Calculated results with some random noise added

Compound; Space group; Case; Functional; Result
4H-SiC; P6₃mc; scandium–sulfur complex (Sc_Si–S_C); approximate HSE; E_b (neutral pair from neutral constituents, energy cost of separating the pair) 3.24 eV
HfO₂; Pca2₁; hydrogen–vacancy complex (Hᵢ–V_O); approximate HSE; (-/3-) transition level above the valence band 5.09 eV
alpha-Al₂O₃; -; magnesium–gallium complex (Mg_Al–Ga_Al); approximate HSE; E_b (Ga_Al[+] + Mg_Al[+] -> (Ga_Al–Mg_Al)[2+], energy cost of separating the pair) -0.11 eV